Estimates, from a fitted model

# ML-estimated heat of formation [eV/atom]; ML-estimated highest Raman-active frequency [wavenumbers]; ML-estimated thermal conductivity [W m⁻¹ K⁻¹]; ML-estimated bulk modulus [GPa]
triclinic P2RuO7 (#2): -2.01 1200 5.4 42.6
BrFeO: -1.25 610 6.9 32.6
Li2SO3: -2.01 1100 2.47 37.4
LuBr3: -2.12 210 1.48 17.7
CsZnCl3: -1.88 320 0.61 13.7
Tl2Sb5: -0.03 150 5.9 31.1
C2/m NaAl2: -0.03 330 41.5 48.3
Rb3Ni6Se11: -0.56 280 2.18 30.8
AuF: -0.55 420 2.04 28.6
Rb2NaLaCl6: -2.44 260 0.79 18.5
Fe(BiS2)2: -0.42 320 1.09 40.0
Ba2IF3: -3.70 300 1.88 42.5
Au2CuO4: -0.30 670 5.3 99
Hf3Ga: -0.35 200 11.9 117
Mo3N2: -0.37 630 22.3 353
cubic GaGe (#221): 0.06 190 30.4 55
cubic Ag2Ti (#227): -0.02 240 35.1 114
Cr5Co3: 0.02 330 11.6 207
LiGaBr4: -1.32 360 0.99 13.9
Hf3N7: -1.21 970 13.9 281
Na3Ge2: -0.19 270 1.25 25.6
cubic Li2ReCl6 (#225): -1.39 400 1.22 22.4
Cu3Te4: -0.11 200 8.4 44.9
TiCuO3: -2.30 780 4.08 90
Cs10Te2Se3: -1.28 110 0.65 12.1
Cd2W: 0.29 210 18.6 112
Cd(ScO2)2: -3.20 640 7.2 171
LiTaFe2O6: -2.31 780 4.79 164
Cr3B: -0.27 630 29.0 250
tetragonal Ti1.4Ba0.6Ag (#139): 0.01 240 4.41 51
orthorhombic ScFe (#63): -0.18 270 18.2 98
Zr0.92Sn0.08Br3.23: -1.59 270 0.78 13.1